Approximate values from a learned model for materials that may not exist (not calculations).

ReB6 in Pm-3m, (100) surface by ML-r2SCAN => surface energy per unit area 2.16 J m⁻²
Al, Mg in dilute solid solution by ML-r2SCAN => impurity solution energy relative to its pure element 0.29 eV
InNi on amorphous ZrO2 with 7 O/nm² between them by ML-r2SCAN (remark: a learned potential made the glass) => unrelaxed work of separation 2.57 J m⁻²
a-Sc0.6Y0.4S1.5 on top of Si by ML-r2SCAN with hybrid band edges (remark: a learned potential made the glass; this method failed a lab check) => conduction band offset (insulator minus the semiconductor) 1.07 eV